Cs3PaSe8 (space group I-42m) was studied in ML-r2SCAN+rVV10, where its valence-band hole effective mass equals 1.45 m0. Within ML-r2SCAN+rVV10, ordered Hf$_{0.5}$Zr$_{0.5}$Zn (space group P4/mmm) is found to have a formation enthalpy of -0.30 eV per atom.